Predictions of a model fitted to DFT for known or invented materials

Crystal	Theory	Density [g/cm³]
amorphous As39Te19Sb9Se33	an ML model of a learned potential	4.8
amorphous Sb23Ge8Se69	an ML model of a learned potential	4.8
melt-quenched amorphous Si32.2La4O51.1N12.8	an ML model of a learned potential	2.9
melt-quenched amorphous germanium-antimony-tellurium (37 at.% Ge, 4 at.% Sb and 59 at.% Te)	an ML model of a learned potential	5.5
melt-quenched amorphous vanadium-germanium-tellurium-sulfur (5 at.% V, 36 at.% Ge, 34 at.% Te and 25 at.% S)	an ML model of a learned potential	4.4
melt-quenched amorphous gallium-antimony-tellurium (6 at.% Ga, 54 at.% Sb and 40 at.% Te)	an ML model of a learned potential	6.0
amorphous Al53Si33Sc14 oxynitride with 30% N	an ML model of a learned potential	3.0
melt-quenched amorphous Si21.9Sc8.1Sr7O63	an ML model of a learned potential	3.0